# Estimates from a network trained on simulations for materials that may not exist

compound & symmetry & functional & electron effective mass me* along the c direction [mₑ] \\
\hline
Rb2MoGeCl5 & I4mm, tetragonal & ML-r2SCAN+U+rVV10 & 2.71 \\
Rb2OsI4Cl2 & C2/m, monoclinic & ML-r2SCAN+rVV10 & 5.8 \\
K2NaN & P2_1, monoclinic & ML-r²SCAN & 0.31 \\
RbNa2BN2 & I4/mmm, tetragonal & ML-r²SCAN & 0.44 \\
Pb2PoTe & P-1, triclinic & ML-r2SCAN+rVV10 & 0.168 \\
SrMg2(SO4)3 & P6_3/m, hexagonal & ML-r²SCAN & 0.55 \\
Rb2Ge(PO4)2 & P-3 & ML-r²SCAN & 0.67 \\
Pb6CaTeO10 & C2221 & ML-r²SCAN & 0.60 \\
Co2NiTaO6 & P1, triclinic & ML-r2SCAN+U & 8.9 \\
LaCeO2Br2 & P4mm, tetragonal & ML-r2SCAN+U & 6.3 \\
Be35IrO36 & P3m1, trigonal & ML-r²SCAN & 15.1 \\
CaMgZrCd2S6 & Pm, monoclinic & ML-r2SCAN+rVV10 & 1.57 \\
BaLaNaTeSe2 & Pnma, orthorhombic & ML-r2SCAN+rVV10 & 0.89 \\
SrSn4Te5 & Immm, orthorhombic & ML-r2SCAN+rVV10 & 0.77 \\
C6H7ClN4O2 & C2/c, monoclinic & ML-r²SCAN & 4.1 \\
C9H18ClNO2 & P2_1, monoclinic & ML-r²SCAN & 3.8 \\
La3GaTe6 & Cmc2_1, orthorhombic & ML-r2SCAN+rVV10 & 0.88 \\
Ti5Sn2BiNO18 & P-1, triclinic & ML-r²SCAN & 4.8 \\
Ca3Hf2O7 & Ima2 & ML-r²SCAN & 1.06 \\
BaCuH3 & Cmc2_1, orthorhombic & ML-r²SCAN & 0.65 \\
CsTl2CdCl5 & Immm, orthorhombic & ML-r2SCAN+rVV10 & 1.03 \\
TaOF3 & P42/mnm & ML-r2SCAN+rVV10 & 0.39 \\
MgB2C2 & Ibam & ML-r²SCAN & 0.45 \\
K4Nb2As12S & P-1, triclinic & ML-r2SCAN+rVV10 & 1.06 \\